Values estimated by a neural network for materials that may not exist

With ML-r2SCAN+U and HSE06, we obtain for Nd2Cd(SO4)2(MnO3)2 (No. 12) a total (electronic + ionic) dielectric constant of 11.

With ML-r2SCAN and r2SCAN+rVV10, we obtain for NaYZnCl6 (No. 146) a total (electronic + ionic) dielectric constant of 7.

With ML-r2SCAN, we obtain for Li3CuBeS3 (No. 8) a total (electronic + ionic) dielectric constant of 10.

With ML-r2SCAN and r2SCAN+rVV10, we obtain for SCl2O6 (No. 15) a total (electronic + ionic) dielectric constant of 5.7.

With ML-r2SCAN+rVV10, we obtain for Rb6Na4Ag5P5 (No. 2) a total (electronic + ionic) dielectric constant of 12.

With ML-r2SCAN, we obtain for TbLuN2 (No. 152) a total (electronic + ionic) dielectric constant of 35.

With ML-PBEsol+U, we obtain for SrMoSiO5 (No. 15) a total (electronic + ionic) dielectric constant of 21.

Calculations on Gd3ScO6 (No. 36) with ML-r2SCAN yield a total (electronic + ionic) dielectric constant of 17.

Calculations on Mg2Hg2TeSe3 (C2) with ML-HSEsol yield a total (electronic + ionic) dielectric constant of 12.

Calculations on CdFeTe2 (No. 160) with ML-r2SCAN and r2SCAN+rVV10 yield a total (electronic + ionic) dielectric constant of 12.

Calculations on Ga3BiB2P6O24 (No. 15) with ML-r2SCAN yield a total (electronic + ionic) dielectric constant of 10.

Calculations on Cu3Cr4(PO4)6 (No. 2) with ML-r2SCAN+U and HSE06 yield a total (electronic + ionic) dielectric constant of 8.

With ML-r2SCAN, we obtain for Pb3Zr2TiO12 (No. 13) a total (electronic + ionic) dielectric constant of 34.

Calculations on PbTi2S6 (C2/m) with ML-HSE06 yield a total (electronic + ionic) dielectric constant of 49.

Calculations on SrHfSnS5 (Cmc21) with ML-r2SCAN+D4 yield a total (electronic + ionic) dielectric constant of 19.

With ML-HSE06, we obtain for BaCd2O3 (No. 36) a total (electronic + ionic) dielectric constant of 12.

Calculations on MgZnV4O10 (No. 38) with ML-r2SCAN+U+rVV10 and HSE06 yield a total (electronic + ionic) dielectric constant of 8.

With ML-r2SCAN, we obtain for Ba3Ti6O12N2 (No. 147) a total (electronic + ionic) dielectric constant of 34.

Calculations on C12H16O4 (No. 7) with ML-r2SCAN yield a total (electronic + ionic) dielectric constant of 3.6.

Calculations on Ba3BiSbO7 (No. 107) with ML-r2SCAN+U and HSE06 yield a total (electronic + ionic) dielectric constant of 30.

With ML-HSE06, we obtain for GeTa2O7 (Ibam) a total (electronic + ionic) dielectric constant of 28.

Calculations on CaSc2S4 (Pnma) with ML-r2SCAN yield a total (electronic + ionic) dielectric constant of 18.

Calculations on BaAl2GeS6 (No. 1) with ML-r2SCAN yield a total (electronic + ionic) dielectric constant of 12.

Calculations on ordered HfSe1.5S1.5 (No. 6) with ML-r2SCAN+rVV10 yield a total (electronic + ionic) dielectric constant of 11.

Calculations on Ag2Mg29GeO32 (Cmmm) with ML-r2SCAN yield a total (electronic + ionic) dielectric constant of 11.

With ML-r2SCAN and r2SCAN+rVV10, we obtain for As2HgS4 (No. 12) a total (electronic + ionic) dielectric constant of 34.

Calculations on YMgP2Se6 (No. 146) with ML-r2SCAN and r2SCAN+rVV10 yield a total (electronic + ionic) dielectric constant of 9.

With ML-r2SCAN and HSE06, we obtain for Lu3(SeO3)4F (No. 173) a total (electronic + ionic) dielectric constant of 9.

Calculations on BaSrGeO4 (No. 19) with ML-r2SCAN yield a total (electronic + ionic) dielectric constant of 14.

Calculations on KThP3O10 (No. 19) with ML-r2SCAN yield a total (electronic + ionic) dielectric constant of 8.

With ML-r2SCAN and r2SCAN+rVV10, we obtain for TaAsF10 (No. 2) a total (electronic + ionic) dielectric constant of 4.7.

Calculations on Ba3LaCuWO8 (C2/m) with ML-r2SCAN and r2SCAN+rVV10 yield a total (electronic + ionic) dielectric constant of 28.